formula & space group & system & theory & remark & result \\
\hline
MgGa$_{2}$SiN$_{4}$ & I$\bar{4}$2m, no. 121 & P$_{Ga}$ center, in the growth environment that most promotes this defect & ML-r2SCAN with HSE06 band edges & further charges may be stable & formation energy with the Fermi level at midgap 1.3 eV \\
Sc$_{2}$Ti$_{2}$O$_{3}$ & C2/m, no. 12 & (11$\bar{2}$) surface & ML-DFT (r2SCAN) & - & vacuum work function 2.9 eV \\
amorphous SiO$_{2}$–HfO$_{2}$ dielectric stack incorporating a layer of Ba–Ge–O with cation fractions of 50% Ba and 50% Ge & - & - & ML-DFT (r2SCAN) & a learned potential made the glass; this method failed a lab check; the HfO2 is largely crystalline & change in threshold voltage -0.80 V \\
Ti$_{13.8}$Si$_{13.8}$B$_{6.9}$O$_{65.5}$ glass & - & - & ML-r2SCAN+rVV10 & a learned potential made the glass & formation energy per atom -3.0 eV per atom \\